* Cu3MnY4 [C2]: ML-DFT (r2SCAN) best-axis ρλ 20.5 ×10⁻¹⁶ Ω m²
* Pt2Si3 [Pnma]: ML-DFT (r2SCAN) best-axis ρλ 15.6 ×10⁻¹⁶ Ω m²
* TeAu4Zn2 [I4/mmm]: ML-DFT (r2SCAN) best-axis ρλ 14.8 ×10⁻¹⁶ Ω m²
* BaPt2Ga3 [Cmcm]: ML-DFT (r2SCAN) best-axis ρλ 18.7 ×10⁻¹⁶ Ω m²
* V6Zn2Ni15Pt31 [P1]: ML-DFT (r2SCAN) best-axis ρλ 17.3 ×10⁻¹⁶ Ω m²
* Au14Ni2CrAl3 [I4/mmm]: ML-DFT (r2SCAN) best-axis ρλ 12.3 ×10⁻¹⁶ Ω m²
* Cu3Rh2Ca2 [C2/m]: ML-DFT (r2SCAN) best-axis ρλ 14.4 ×10⁻¹⁶ Ω m²
* InMg3Ga4 [R-3m]: ML-DFT (r2SCAN) best-axis ρλ 8.3 ×10⁻¹⁶ Ω m²
* IrNiCo2 [Cmcm]: ML-DFT (r2SCAN) best-axis ρλ 8.2 ×10⁻¹⁶ Ω m²
* Ir10Ni3Cu2 [Cm]: ML-DFT (r2SCAN) best-axis ρλ 9.6 ×10⁻¹⁶ Ω m²
* Al2AuRh [P4/mmm]: ML-DFT (r2SCAN) best-axis ρλ 9.5 ×10⁻¹⁶ Ω m²
* MoP2 [Cmc21]: ML-DFT (r2SCAN) best-axis ρλ 38.5 ×10⁻¹⁶ Ω m²
* CuAg3Ba [I4mm]: ML-DFT (r2SCAN) best-axis ρλ 17.5 ×10⁻¹⁶ Ω m²
* Rh4Sc2Sb3 [C2/m]: ML-DFT (r2SCAN) best-axis ρλ 15.3 ×10⁻¹⁶ Ω m²
* Ti6Al2Ga [P-3m1]: ML-DFT (r2SCAN) best-axis ρλ 19.2 ×10⁻¹⁶ Ω m²
* SnCo2LaP [P4/nmm]: ML-DFT (r2SCAN) best-axis ρλ 14.2 ×10⁻¹⁶ Ω m²